Crystal  Space group  Case  Functional  Remark  Result
ZrIr3(110) on top of NaScO2(0001)  -  -  ML-r2SCAN+rVV10  this method failed a lab check  work of separation 1.15 J m-2
Mn dissolved in Ag at 400 K  -  -  ML-r²SCAN  -  grain-boundary segregation free energy ΔG_seg -0.02 eV
In0.125Al0.0625Ga0.8125As–In0.125Al0.1875Ga0.6875As heterointerface, coherently strained to (001)-oriented InP  -  -  ML-HSE06 + spin-orbit coupling  this method failed a lab check  barrier height for electrons going from In0.125Al0.0625Ga0.8125As to In0.125Al0.1875Ga0.6875As 0.13 eV
GeTe  Pnma, #62  V_Te^×, Te-rich growth conditions  ML-r2SCAN+rVV10  -  ΔEf 1.86 eV